Neither calculated nor measured, every value below is a machine-learned model's estimate of what the named method would find. Some random noise has been added.

System: a single C interstitial immediately neighbouring Mn on the Ti sublattice in tetragonal SrTiO3 (remark: all defects neutral); functional: ML-predicted HSE06; pair binding energy: 1.94 eV.
Entry for B at a site normally held by Si at the interface of Si(001) with an overlayer of amorphous Al2Hf2O7 (remark: an idealized interface; a learned potential made the glass): ML-predicted r2SCAN segregation energy = about -0.43 eV.
The ML-predicted HSE06 prediction for the defect-defect binding energy of an interstitial Pd atom directly beside an interstitial Ag atom in silicon (remark: all defects neutral) is 1.0 eV.
Based on ML-predicted HSE06, the neutral binding energy (referenced to the two isolated neutral defects, positive if pairing is favoured) for the O-on-Si substitution and La occupying one Si site side by side in Si (Fd-3m) is estimated at 3.68 eV.
Entry for the interface between Cr(110) and rock salt-type VN(110) containing O at a dose of 9.8e14 cm^-2 (remark: not checked against measurements): ML-predicted r2SCAN relaxed work of separation (cost per unit area of detaching the film, with the impurity on the more favourable face) = 1.6 J/m2.
For a system consisting of one Li atom in an interstitial position at the plane of contact between TaC (rock salt) and Si(110) (remark: an idealized interface), the ML-predicted r2SCAN interfacial dopant segregation energy is -0.64 eV.
[ML-predicted r2SCAN] The work of separation after relaxation for the Cu(111)-on-B-ended NbB2(0001) (aluminium diboride structure) interface carrying N at an areal density of 13.4 nm^-2 (remark: not checked against measurements) is 0.0 J/m2.
The incremental binding energy (separate cluster and interstitial minus the combined complex, all neutral) obtained with ML-predicted HSE06 for Cr at an interstitial site attached to the dopant-decorated vacancy P3V in Ge is about 3.4 eV.
Going by ML-predicted HSE06, the binding energy (energy released when two neutral defects form a neutral pair) for Cl substituting for O adjacent to a single Zr interstitial in rutile TiO2 should be -1.1 eV.
When a pair of adjacent defects in SiGe (F-43m) comprising vanadium on the Ge sublattice and Sn on the Si sublattice is treated with ML-predicted HSE06, the pair dissociation energy (energy needed to split the neutral pair into isolated neutral defects) is 0.4 eV.
[ML-predicted r2SCAN] The segregation energy (energy change on moving the dopant from inside the semiconductor to its most stable interface site) for Ti5Si3 (Mn5Si3 type) on Ge(110) with a single N atom replacing Ge at the interface (remark: an idealized interface) is -3.9 eV.
The table lists the ML-predicted HSE06 binding energy (separated minus paired, all defects neutral) for Zn substituting for Si immediately neighbouring a single Zn atom replacing Si in SiGe, ordered as zinc blende (the real alloy is random) as about 0.30 eV.
When Ga substituting for Si at the plane of contact between amorphous HfO2 and Si(001) (remark: an idealized interface; a learned potential made the glass) is treated with ML-predicted r2SCAN, the segregation energy per dopant atom is 0.2 eV.
Property: best-site segregation energy (interface minus semiconductor interior); system: Bi substituting for Si at the interface between Y and SiGe(001) (remark: an idealized interface); ML-predicted r2SCAN value: about -1.08 eV.
Question: For the defect in Si made by adding an extra Zn atom between lattice sites to a vacant site bordered by two Ga in substitutional positions, what is the attachment energy (one extra neutral interstitial joining a neutral cluster, positive if bound) in ML-predicted HSE06? Answer: 3.7 eV.
The ML-predicted r2SCAN result for the interfacial work of separation of Rh(001) on PtCoO2(01-12) (delafossite structure) with H at a coverage of 0.42 ML trapped beneath the film (remark: not checked against measurements) is 2.00 J/m².
Our ML-predicted r2SCAN estimate of the segregation energy (final minus initial energy as the dopant leaves the semiconductor interior for the best interface site) for the Cu_i defect in the interfacial region of Sc/SiGe(001) (remark: an idealized interface) is -1.1 eV.
